Formula  Symmetry  Case  Theory  Migration barrier [eV]
Mo2B  P-31m  Mo_i migration, path: the easiest  ML-r²SCAN on a learned potential's paths  0.59
Na3Ag3Sb2  R-3m  Sb migration by the interstitial mechanism, path: the easiest  ML-HSE06 on a learned potential's paths  0.46